Cd3BeTe4 (P-43m, #215) by ML-r²SCAN+rVV10 and r²SCAN => h⁺ polaron eff. mass 0.6 mₑ
ScTi4Al4Cu4Au4 (I4_1/amd, #141) by ML-DFT (r2SCAN) (remark: probably metallic, and in good metals electrons carry most of the heat) => κ_ph,min 0.9 W/mK
Mn3NiSnGe2B5Rh (P4mm) by ML-DFT (r2SCAN) => absolute spin polarisation at the Fermi level 0 %
NaNiCoO4 (P2/c, #13) by ML-hybrid DFT (HSE06) => predicted E_g^dir 2.9 eV
Mo3CuB4 (Pnnm, #58) by ML-DFT (r2SCAN) => atomic volume 9.8 Å³ per atom
Fe(OCN)2 (C2/m) by ML-r²SCAN+rVV10 => bulk modulus B 39 GPa
Ba2Ca2BiPO (I4mm, #107) by ML-r²SCAN+rVV10 shifted to the HSE06 gap => photovoltaic efficiency limit of a 0.5 μm film from direct optical transitions 27 %
LaFeRh11 (C2/m, #12) by ML-DFT (r2SCAN) => cohesive energy 5.5 eV/atom
SrAu6Bi2 (P-3m1) by ML-DFT (r2SCAN) => cohesive energy 3.3 eV/atom
La2MnPdPt8 (C2) by ML-DFT (r2SCAN) => C33 264 GPa
Cs5Rb3Mn2Br13 (Fdd2, #43) by ML-r²SCAN+U+rVV10 shifted to the HSE06 gap => 589 nm refractive index 1.6
Ga(SeO4)F(1 0 -1) (C2/c, #15) by ML-DFT (r2SCAN) => predicted surface electronic gap 3.2 eV
TiNiGe (F-43m, #216) by ML-DFT (r2SCAN) => phonon contribution to the Helmholtz free energy (T = 100 K) 40 meV atom⁻¹
Ba6Mg11F34 (P-1) by ML-r²SCAN, of the electrons alone, at long wavelengths => refractive index anisotropy (Δn) 0.01
Dy2Rh7B3 (P6/mmm, #191) by ML-DFT (r2SCAN) => visible light transmittance of a 10 nm film 22 %
Ca6HfTe8 (Fm-3m), at 300 K by ML-DFT (r2SCAN) => constant-volume heat capacity 1.2 MJ/(m³ K)
SrPd4Zn (Cmmm) by ML-DFT (r2SCAN) => interband ε_2 at 5 eV 4.3
P22H32S4 (P-1) by ML-r²SCAN+rVV10 => splitting of the top two valence bands 0.12 eV
NiIn2S4 (Fd-3m, #227), Tm-for-Ni substitution, in the growth that favours it most by ML-r²SCAN with HSE06 band edges (remark: further charges may be stable) => ΔE_f(q = -1) with the Fermi energy at the VBM 3.9 eV
NbOF3 (P-1) by ML-hybrid DFT (HSE06) => predicted E_g^dir 5.8 eV
Mn2PtSb6 (P-3c1, #165) by ML-DFT (r2SCAN) => interband ε_2 at 1 eV 40
Cs2Mg3S4 (Ibam, #72) by ML-r²SCAN with spin–orbit coupling => r2SCAN gap with SOC 4.0 eV
BaZr4 (Imma) by ML-DFT (r2SCAN) => imaginary permittivity ε″ at 633 nm 22
Cs2SrTaS6 (Fm-3m) by ML-DFT (r2SCAN) => phonon contribution to the Helmholtz free energy (T = 298 K) -37 meV atom⁻¹